CaNiSc4 (P2/c), (010) surface; an ML model of the study of adsorption in HSE06+D4 (starting from r²SCAN's structures); E_ads of CO (HSE06+D4) -3.46 eV
melt-quenched amorphous zirconium yttrium oxide (Zr0.63Y0.37O1.815); ML-r²SCAN+rVV10 (remark: a learned potential made the glass); Young's modulus 131 GPa